A nitrogen atom occupying an oxygen lattice site in BaMo4O8(PO4)2 [I-42m, no. 121] was studied in ML-r2SCAN with HSE06 band edges (remark: further charges may be stable), where its (0/-) thermodynamic transition level above the valence band edge equals 1.92 eV. Within ML-HSE, a carbon atom occupying a nitrogen lattice site in Mg2NbN3 [C2/c, no. 15] (remark: further charges may be stable) is found to have a (0/-) thermodynamic transition level above the valence band edge of 0.48 eV. A silicon atom occupying an arsenic lattice site in Ba2SrAs4 [Fdd2, no. 43] was studied in ML-HSE (remark: further charges may be stable), where its (0/-) thermodynamic transition level above the valence band edge equals 0.77 eV. A beryllium atom occupying a boron lattice site in boron arsenate (BAsO4) [I-4, no. 82] was studied in ML-r2SCAN with HSE06 band edges (remark: further charges may be stable), where its (0/-) thermodynamic transition level above the valence band edge equals 2.05 eV. A sulfur vacancy in gallium(II) sulfide (GaS) [Pnnm, no. 58] was studied in ML-HSE (remark: further charges may be stable), where its (0/-) thermodynamic transition level above the valence band edge equals 1.88 eV. A carbon atom occupying an oxygen lattice site in CuNb3O8 [P2_1/c, no. 14] was studied in ML-r2SCAN with HSE06 band edges (remark: further charges may be stable), where its (0/-) thermodynamic transition level above the valence band edge equals 0.42 eV. Within ML-HSE, an arsenic atom occupying a sulfur lattice site in Mg3Se2S [Cc, no. 9] (remark: further charges may be stable) is found to have a (0/-) thermodynamic transition level above the valence band edge of 1.74 eV. A fluorine atom occupying an oxygen lattice site in Ti2MoO4(AsO4)2 [Pbcn, no. 60] was studied in ML-r2SCAN with HSE06 band edges (remark: further charges may be stable), where its (0/-) thermodynamic transition level above the valence band edge equals 3.96 eV. Within ML-r2SCAN+rVV10 with HSE06 band edges, an aluminum antisite on the antimony site in Sr3AlSb3 [Cmce, no. 64] (remark: further charges may be stable) is found to have a (0/-) thermodynamic transition level above the valence band edge of 0.55 eV. A nitrogen atom occupying a sulfur lattice site in Zn3Se2S [Cc, no. 9] was studied in ML-HSE (remark: further charges may be stable), where its (0/-) thermodynamic transition level above the valence band edge equals 0.08 eV. Within ML-r2SCAN with HSE06 band edges, F on O's site in CaZn3(CO3)4 [R32] (remark: further charges may be stable) is found to have a (0/-) thermodynamic transition level above the valence band edge of 3.87 eV. Within ML-r2SCAN with HSE06 band edges, a manganese atom occupying a tin lattice site in ZnSn2O5 [Cmcm, no. 63] (remark: further charges may be stable) is found to have a (0/-) thermodynamic transition level above the valence band edge of 2.29 eV. A hydrogen interstitial in barium hexafluoroantimonate (BaSb2F12) [P-1, no. 2] was studied in ML-r2SCAN+rVV10 with HSE06 band edges (remark: further charges may be stable), where its (0/-) thermodynamic transition level above the valence band edge equals 5.72 eV. A carbon vacancy in C8H10N4 [P2_1/c, no. 14] was studied in ML-r2SCAN+rVV10 with HSE06 band edges (remark: further charges may be stable), where its (0/-) thermodynamic transition level above the valence band edge equals 3.39 eV. A nickel atom occupying a gallium lattice site in Ga4GeO8 [C2/m, no. 12] was studied in ML-DD-RSH-CAM (remark: further charges may be stable), where its (0/-) thermodynamic transition level above the valence band edge equals 2.31 eV. A lithium atom occupying a calcium lattice site in CaMnTe2 [P-4m2, no. 115] was studied in ML-HSE (remark: further charges may be stable), where its (0/-) thermodynamic transition level above the valence band edge equals 0.53 eV.